Machine-learning estimates, not calculations

Formula; Theory; Ideal work of separation [J/m^2]
B1 HoS (100) with a CsCl-type YAg (100) overlayer; ML-estimated r2SCAN+rVV10; 1.54